Estimated by a model fitted to DFT

| Crystal | Space group | System | Theory | Remark | Result |
|---|---|---|---|---|---|
| HfZrO4 | Pc | Ba occupying one Hf site and Br on the O sublattice side by side, an ordered alloy | estimated HSE06 | shallow levels aren't counted | energy of the -1/-3 transition above the valence band top 5.16 eV |
| β-Ga2O3 | - | 1NN complex of a single Cl atom replacing O with Ni at an interstitial site | surrogate HSE06 | shallow levels aren't counted | energy of the +3/+2 transition above the valence band top 2.13 eV |
| corundum (Al2O3) | - | interstitial C next to interstitial Cr | estimated HSE06 | shallow levels aren't counted | +7/+6 level relative to the VBM 0.78 eV |
| 2H-AlN | - | nearest-neighbor pair of a magnesium atom occupying an aluminum site and arsenic in place of one nitrogen atom | estimated HSE06 | shallow levels aren't counted | E(+4/+3) − E_VBM 0.45 eV |
| zinc-blende SiGe | - | Pd on Si's site next to interstitial Na, an ordered alloy | surrogate HSE06 | shallow levels aren't counted | ε(+1/0) referenced to the valence band edge 0.23 eV |
| m-ZrO2 | - | extra N atom between lattice sites and substitutional W on the Zr site side by side | estimated HSE06 | shallow levels aren't counted | transition level above valence band (0/-1) 3.71 eV |
| zinc-blende CdTe | - | iodine atom occupying a tellurium site paired with substitutional zirconium on the cadmium sublattice | surrogate HSE06 | shallow levels aren't counted | +3/+1 level, VBM-referenced 0.92 eV |
| monoclinic HfO2 | - | Cu at an interstitial site adjacent to the Li_i defect | estimated HSE06 | shallow levels aren't counted | position of the 0/-2 level above the VBM 5.6 eV |
| hexagonal La2O3 | - | extra Li atom between lattice sites and As occupying one La site side by side | ML-estimated HSE06 | shallow levels aren't counted | transition level above valence band (+3/+1) 2.51 eV |
| alpha-CaF2 | - | Cl_i defect next to the Cl_i defect | estimated HSE06 | shallow levels aren't counted | location of ε(+1/0) above the valence band edge 2.64 eV |
| alpha-quartz SiO2 | P3221 | nearest-neighbour configuration of the Mg-on-Si substitution and the Te-on-O substitution | ML-HSE06 | shallow levels aren't counted | ε(+2/+1) − E_V 1.71 eV |
| bulk 2H-WS2 | - | C_S-Se_S pair | surrogate HSE06 | shallow levels aren't counted | transition level above valence band (-1/-2) 1.4 eV |